ML-r2SCAN with hybrid band edges gives an amorphous Ga$_{0.6}$Pr$_{0.4}$O$_{1.5}$ gate dielectric on 4H-SiC (remark: a learned potential made the glass; this method failed a lab check; 4f levels left out) a conduction band step from the semiconductor to the insulator of -0.26 eV.
ML-r2SCAN+rVV10 gives triclinic Cs2 In3 S10 Sc3 (space group P-1, #2) an electron effective mass of 1.39 m₀.
ML-r2SCAN with HSE06's shift gives amorphous Ni44Hf32Zr24 oxynitride with 39% N (remark: a learned potential made the glass; this method failed a lab check) a predicted optical gap E$_{opt}$ from Tauc extrapolation of 3.14 eV.
ML-r2SCAN gives tetragonal Lu1 Nb4 O6 (space group P4/mmm, #123) a bulk modulus K of 222 GPa.
ML-r2SCAN gives Sr–La–O glass (47.5 at.% Sr, 2 at.% La and 50.5 at.% O) (remark: a learned potential made the glass) a static relative permittivity of 14.0.
ML-r2SCAN+rVV10 predicts that amorphous Nb48Hf27Na25 oxide (remark: a learned potential made the glass) has a formation energy per atom (E$_{form}$) of -3.03 eV atom⁻¹.
ML-HSE06 gives P2LiPuO6 (space group R3) an electronic dielectric constant of 2.97.
ML-r2SCAN+rVV10 gives AlWTe glass (atomic ratio Al:W:Te = 43:38:19, density 2.274 g/cm³) (remark: a learned potential made the glass) a formation energy per atom (E$_{form}$) of 0.24 eV atom⁻¹.
ML-r2SCAN with HSE06 band edges predicts that a cobalt substitutional on gallium in monoclinic Ga2 P4 Sr3 (space group C2/c, #15) (remark: further charges may be stable) has a (1+/0) defect level above the top of the valence band of 0.15 eV.
an ML model of a learned potential gives Si–Sc–O–N glass (27 at.% Si, 10.5 at.% Sc, 48.1 at.% O and 14.4 at.% N) a ρ of 2.81 g/cm³.
ML-r2SCAN gives the cubic Be4 Ru1 V1(100) surface (space group F-43m, #216) a r2SCAN-calculated sulfur adsorption energy ΔE_S of -3.32 eV.
ML-r2SCAN gives the (100) surface of La4Co3O9 (space group Pnma) an E$_{ads}$ of H$_{2}$O (r2SCAN) of -0.91 eV.
ML-HSE06 predicts that triclinic Al1 Cl6 Pd1 (space group P-1, #2) has a predicted band gap E$_{g}$ of 1.78 eV.
ML-RPBE gives the (10-11) surface of Mo3Se3Sb (space group R-3) a RPBE adsorption energy of H of 0.23 eV.
ML-r2SCAN predicts that YHf2Zr7 (space group Immm) has a predicted band gap E$_{g}$ of 0.00 eV.
ML-PBE0 gives a hafnium substitutional on silicon in trigonal silica (space group P3$_{1}$21, #152) (remark: further charges may be stable) a (1+/0) defect level above the top of the valence band of 1.38 eV.